Predictions of a model fitted to DFT for real and hypothetical materials.

We ran ML-r²SCAN on Ba3Lu2Hf2TiCrO15 (C2/c) (at 300 K) and found that its lattice thermal conductivity κl in the absence of isotopic disorder is 1.94 W m-1 K-1.
When amorphous Al0.9Sn0.1O0.94N0.4/SiGe3 is calculated with ML-r2SCAN with hybrid band edges (remark: a learned potential made the glass; this method failed a lab check), the electron barrier height is 1.15 eV.
We ran ML-r2SCAN with HSE06's shift on non-crystalline Ba29As51Sb20 (remark: a learned potential made the glass; this method failed a lab check) and found that its predicted optical band gap (Tauc) is 1.27 eV.
When amorphous Se15Sb6Te79 is calculated with ML-r2SCAN with HSE06's shift (remark: a learned potential made the glass; this method failed a lab check), the predicted optical band gap (Tauc) is 0.53 eV.